Estimated by a model fitted to DFT

crystal  method  remark  work of separation [J/m^2]
FeCo(110) on a FeNi$_3$(100) substrate  ML-predicted r2SCAN+rVV10  -  4.83
I-42d CuAlTe2(110) on F-43m BN(110)  ML-predicted r2SCAN+rVV10  -  0.33
MgAg(110) on a NdRhO$_3$(001) substrate  ML-predicted r2SCAN+rVV10  this method failed a lab check: work of separation  2.6
PdTe(10$\bar{1}$0) on a Sr$_2$SnS$_4$(100) substrate  ML-predicted r2SCAN+rVV10  this method failed a lab check: work of separation  0.36